{"compound": "Sc5O4C2", "space_group": "Cmcm", "method": "ML-r2SCAN meta-GGA", "cohesive energy [eV atom⁻¹]": 6.8}
{"compound": "ordered Na0.5K0.5Cl", "space_group": "I-42d", "method": "ML-r2SCAN meta-GGA", "cohesive energy [eV atom⁻¹]": 3.2}
{"compound": "Ta2Ir", "space_group": "I4/mmm", "method": "ML-r2SCAN meta-GGA", "cohesive energy [eV atom⁻¹]": 8.0}
{"compound": "SrNiRhSi2", "space_group": "I-4m2", "method": "ML-r2SCAN meta-GGA", "cohesive energy [eV atom⁻¹]": 4.9}
{"compound": "Rb2SrP4O12", "space_group": "I-4", "method": "ML-r2SCAN meta-GGA", "cohesive energy [eV atom⁻¹]": 5.3}
{"compound": "KPdPaS3", "space_group": "Cmcm", "method": "ML-r2SCAN meta-GGA", "cohesive energy [eV atom⁻¹]": 4.9}
{"compound": "ordered Mg0.25Cd0.75Te", "space_group": "R-3m", "method": "ML-r2SCAN+rVV10", "cohesive energy [eV atom⁻¹]": 2.5}
{"compound": "CsCO2Sb4", "space_group": "C2/c", "method": "ML-r2SCAN meta-GGA", "cohesive energy [eV atom⁻¹]": 3.8}